Surrogate-model predictions

theta-Al2O3, Ga substitutional on Al adjacent to a Nb substitutional on Al (Ga_{Al}–Nb_{Al})
functional: ML-DFT-HSE06
remark: shallow levels aren't counted
ε(2+/+) − Ev: 3.19 eV

3C-SiC in F-43m, cubic, Ge substitutional on Si adjacent to an O substitutional on Si (Ge_{Si}–O_{Si})
functional: surrogate DFT-HSE06
remark: shallow levels aren't counted
ε(+/0) − Ev: 1.2 eV

monoclinic HfO2 in P21/c, Fe on Hf's site next to a vacancy of Hf
functional: ML-estimated DFT-HSE06
remark: shallow levels aren't counted
ε(0/-) − Ev: 1.16 eV